compound	space group	functional	predicted bandgap energy [eV]
KMg2S2ScSe2	P-3m1, trigonal	ML-HSE06	2.58
Bi2FeTe5	I4/mmm, tetragonal	ML-HSE06	0.00
C6H11Nb3Se3	P21	ML-HSE06	1.75
Sn4Zr3GeO16	P-42m	ML-HSE06	4.21
Cu2H8N14Th14	P21/c, monoclinic	ML-HSE06	0.00
CoCu15F47Si7	P-3m1, trigonal	ML-HSE06	0.09
CsRbGeOS2	C2/m	ML-HSE06	4.12
HfLa2O5	P21/c, monoclinic	ML-HSE06	5.59